Neural-network predictions (not first-principles results).

crystal; method; remark; ΔE_form [eV atom⁻¹]
melt-quenched amorphous Ca0.4Ga0.39In0.21O1.3; ML-r2SCAN+rVV10; a learned potential made the glass; -2.4
a-Co0.69Si0.21Y0.1; ML-r2SCAN; a learned potential made the glass; -0.2
a-Fe0.62B0.15Nb0.12Ti0.11; ML-r2SCAN; a learned potential made the glass; 0.0
melt-quenched amorphous aluminum yttrium hafnium oxynitride (Al0.62Y0.22Hf0.16O1.072N0.339); ML-r2SCAN+rVV10; a learned potential made the glass; -2.9
amorphous Sb70Al30 oxynitride with 9% N; ML-r2SCAN+rVV10; a learned potential made the glass; -1.8
melt-quenched amorphous Sn0.58Ge0.26Ti0.16Ox; ML-r2SCAN+rVV10; a learned potential made the glass; -1.9
amorphous Co49Si39Ca12 oxide; ML-r2SCAN+rVV10; a learned potential made the glass; -2.5
amorphous B25Sb9Te66; ML-r2SCAN+rVV10; a learned potential made the glass; 0.0